Estimates for ideal, clean interfaces

crystal & theory & remark & result \\
\hline
BaHI(001) (P4/nmm) with a V5Si3(100) (I4/mcm) overlayer & estimated r2SCAN+rVV10 & this method failed a lab check: work of separation & ideal work of separation (W_sep) 0.97 J m⁻² \\
BaCu4S3(011) (Cmcm) with a ZrTe3(001) (P21/m) overlayer & estimated r2SCAN+rVV10 & this method failed a lab check: work of separation & ideal work of separation (W_sep) 0.52 J m⁻² \\
P-3m1 AgScSe2(10-10) on P-3m1 MgBr2(0001) & estimated r2SCAN+rVV10 & - & ideal work of separation (W_sep) 0.18 J m⁻² \\
Al(001) coating on TaC(001) & estimated r2SCAN+rVV10 & this method has passed no lab check, and failed one on pairs that react & separation work 1.73 J m⁻² \\
ScPt(110) (Pm-3m) with a Pd7Se2(001) (P21/c) overlayer & estimated r2SCAN+rVV10 & - & ideal work of separation (W_sep) 2.96 J m⁻² \\
Ba2OTe(001) (P4/nmm) with a Hf2Si(101) (I4/mcm) overlayer & estimated r2SCAN+rVV10 & this method failed a lab check: work of separation & ideal work of separation (W_sep) 0.9 J m⁻² \\
Nb2C(100) (Pnma) with a NbGe2(10-11) (P6222) overlayer & estimated r2SCAN+rVV10 & - & ideal work of separation (W_sep) 3.53 J m⁻² \\
Cu3Au(111) on Ti-ended TiB2(0001) (aluminium diboride structure) & estimated r2SCAN+rVV10 & this method has passed no lab check, and failed one on pairs that react & separation work 4.24 J m⁻² \\